Estimates, from a fitted model

For each compound: ML-estimated formation enthalpy [eV/atom]; ML-estimated volume per atom [Å³]; ML-estimated coefficient of thermal conductivity [W m⁻¹ K⁻¹]; ML-estimated point of fusion [kelvin]; ML-estimated Debye temperature [kelvins]
orthorhombic SiSe5 (Cmcm) | -0.24 27.3 2.4 585 152
Ge4Ni13 | -0.28 11.32 6.6 1403 448
Ti4La2Ba6O17 | -3.44 15.80 1.4 1969 375
BiTi | -0.38 23.6 3.9 1398 218
MnSc | -0.16 17.72 24 1517 377
Tl2SrTe2O8 | -1.53 16.60 1.1 1176 249
Sn2Cd11As10 | -0.15 25.0 1.3 964 198
PdRh2 | 0.02 14.09 110 1941 419
AlGaS3 | -1.20 21.5 2.1 1292 334
CuZn2Se3O12 | -1.06 12.76 2.8 947 347
GaH3 | 0.17 13.24 6.0 233 257
hexagonal MgSb3 (P6_3/mmc) | -0.19 28.5 7.4 764 194
KSe | -1.10 35.3 1.1 876 188
HfEr2SO4 | -3.63 14.20 2.8 2373 376
Fe2Se3Br18Cl4 | -0.40 32.9 0.79 409 123
SrSb | -1.07 36.1 1.8 1483 213
Ag2GeS2 | -0.25 20.1 0.46 944 203
YHO2 | -2.92 11.12 4.9 1644 473
Al2P3H15 | 0.00 12.45 3.7 284 310
Ga5Y3S12 | -1.47 21.9 2.2 1350 321
Pr0.4Gd0.6CoO2.982 (Pnma) | -2.59 10.83 3.7 1940 478
Mn2Si3O8 | -2.83 10.39 3.8 1491 621
WF4 | -2.44 13.07 3.8 701 255
Mo8Mn | -0.01 15.21 52 2509 440
SeCl6 | -0.31 27.6 1.3 262 151
Ga2Rb2TeSe3 | -1.04 31.2 0.9 1052 167
Eu4Sb2S | -1.56 32.3 1.3 1715 200
Rh2Mg3 | -0.41 16.79 43 1256 338
SbS0.2Se0.8I | -0.28 30.9 0.72 686 139
PtAu3 | 0.02 16.31 160 1389 178
orthorhombic Mn3P2 (Immm) | -0.56 12.90 5.6 1407 442
GdCs3O3 | -2.20 26.0 0.9 1141 167